Surrogate-model predictions

## I4/mmm Y2BiO2(001) on C2/m CuAl(001)
estimated r²SCAN+rVV10 results
ideal work of separation (W_sep): 2.6 J m⁻²

## Nb2Se(100) grown on HfSi(001)
estimated r²SCAN+rVV10 results
ideal work of separation (W_sep): 2 J m⁻²

## TaN(10-10) [P-62m] grown on Ni3Se2(10-11)
estimated r²SCAN+rVV10 results
ideal work of separation (W_sep): 2.4 J m⁻²

## interface between La(111) and Sr-terminated SrZrO3(010)
estimated r²SCAN+rVV10 results
remark: this method failed a lab check: a work of adhesion's change between two substrates
separation work: 1.3 J m⁻²

## Cu3Al(021) grown on Zr2Ni(211)
estimated r²SCAN+rVV10 results
ideal work of separation (W_sep): 3.6 J m⁻²

## ScSe(100) grown on HfIr3(110)
estimated r²SCAN+rVV10 results
ideal work of separation (W_sep): 3.6 J m⁻²

## LaCu2(0001) grown on IrSi(011)
estimated r²SCAN+rVV10 results
ideal work of separation (W_sep): 2.8 J m⁻²

## cubic ZrO2(111) grown on tetragonal HfO2(001)
estimated r²SCAN+rVV10 results
ideal work of separation (W_sep): 1.4 J m⁻²

## Ti5Si4(001) grown on CdBr2(0001) [4H polytype]
estimated r²SCAN+rVV10 results
remark: this method failed a lab check: work of separation
ideal work of separation (W_sep): 0.6 J m⁻²

## CuAl2(101) grown on RuB2(100)
estimated r²SCAN+rVV10 results
ideal work of separation (W_sep): 3.3 J m⁻²

## Mo2N(100) grown on RbAu(100)
estimated r²SCAN+rVV10 results
remark: this method failed a lab check: work of separation
ideal work of separation (W_sep): 1.3 J m⁻²

## Pt6Si5(001) grown on ThSiO4(110)
estimated r²SCAN+rVV10 results
remark: this method failed a lab check: work of separation
ideal work of separation (W_sep): 1.3 J m⁻²

## Pnnm NiSb2(110) on P-31m BaSb2O6(10-11)
estimated r²SCAN+rVV10 results
remark: this method failed a lab check: work of separation
ideal work of separation (W_sep): 0.9 J m⁻²

## Fm-3m NdTe(100) on P42/mnm MgTa2O6(100)
estimated r²SCAN+rVV10 results
remark: this method failed a lab check: work of separation
ideal work of separation (W_sep): 1.2 J m⁻²

## LaCu2(10-10) grown on ε-GaSe(0001)
estimated r²SCAN+rVV10 results
remark: this method failed a lab check: work of separation
ideal work of separation (W_sep): 0.8 J m⁻²

## BaNb4O6(001) grown on MgRh2O4(100)
estimated r²SCAN+rVV10 results
remark: this method failed a lab check: work of separation
ideal work of separation (W_sep): 2.8 J m⁻²

## Fm-3m VN(100) on I4/mmm Pt2Si(101)
estimated r²SCAN+rVV10 results
ideal work of separation (W_sep): 1.7 J m⁻²

## Zr(10-10) grown on Ta4AlC3(0001)
estimated r²SCAN+rVV10 results
ideal work of separation (W_sep): 4.3 J m⁻²

## Fm-3m CaS(100) on I4/mcm SrS2(112)
estimated r²SCAN+rVV10 results
ideal work of separation (W_sep): 0.5 J m⁻²

## F-43m NbFeSb(110) on P-3m1 La2O2Se(01-11)
estimated r²SCAN+rVV10 results
ideal work of separation (W_sep): 1.1 J m⁻²

## MgGeN2(010) grown on LaFeO3(100)
estimated r²SCAN+rVV10 results
ideal work of separation (W_sep): 1.7 J m⁻²

## NaHF2(01-12) grown on LaNbO4(010)
estimated r²SCAN+rVV10 results
ideal work of separation (W_sep): 0.6 J m⁻²

## SrTl(110) grown on TaIrTe4(001)
estimated r²SCAN+rVV10 results
ideal work of separation (W_sep): 0.9 J m⁻²

## MgBe2N2(0001) grown on AlSb(111)A
estimated r²SCAN+rVV10 results
ideal work of separation (W_sep): 0.6 J m⁻²